Machine-learning estimates for materials that may not exist (not simulated directly):

Task: estimate the ML-r2SCAN result for the (103) surface plane of Ti$_2$V$_4$CuSb (P4/mmm, no. 123).
Answer: surface energy 1.87 J/m²

Task: estimate the ML-r2SCAN result for the (001) surface plane of Lu$_2$Ni$_2$Zn (Immm, no. 71).
Answer: surface energy 1.46 J/m²

Task: estimate the ML-r2SCAN result for the (0001) surface of BeTi6N4 (P63/mmc).
Answer: surface energy 2.28 J/m²

Task: estimate the ML-r2SCAN result for the (110) surface plane of cubic perovskite NaNbO$_3$.
Answer: surface energy 1.00 J/m²